In place of calculations or measurements, all entries below give a machine-learned model's estimate of what the named method would yield. Some random noise has been added.

Going by ML-r2SCAN, the interfacial work of separation for an interface holding 1.2e15 atoms/cm² of O between Co(0001) and X2 oxyorthosilicate-type Y2SiO5(-111) (remark: not checked against measurements) should be 0.8 J/m2.
Using ML-HSE06, we find that the complex binding energy (sum of the two neutral formation energies minus that of the neutral pair) for Nb substituting for Al in the first coordination shell of one F atom in an interstitial position in θ-Al2O3 is about 6.19 eV.
With exchange and correlation described by ML-HSE06, the neutral-pair binding energy (positive when the pair is more stable than its separate neutral parts) for Zr on the Si sublattice directly beside interstitial S in SiGe, ordered as zinc blende (the real alloy is random) is 1.7 eV.
Entry for the Pd interstitial at the interface of amorphous Ta0.7Ga0.3O2.2 on Si(001) (remark: an idealized interface; a learned potential made the glass): ML-r2SCAN bulk-to-interface transfer energy (dopant energy at the best interface site minus that in the semiconductor) = -1.27 eV.
The table lists the ML-r2SCAN+rVV10 relaxed interfacial work of separation for the interface between Sn(100) and MnP-type PtSi(111) containing 1.1e15 atoms/cm² of C (remark: this method has passed no lab check, and failed one on pairs that react) as 1.3 J/m2.
The value we adopt for the ML-r2SCAN segregation energy of the Fe_i defect at the junction of YSi and Ge(110) (remark: an idealized interface) is about -2.78 eV.
The ML-r2SCAN+rVV10 number for the relaxed adhesion energy (work per area to split the interface, minimized over which surface keeps the impurity) of CuAu(101) in contact with calcium hexaboride-type YB6(111) across an interface containing H impurities at 5.2e14 cm⁻² (remark: this method has passed no lab check, and failed one on pairs that react) is about 1.7 J/m2.
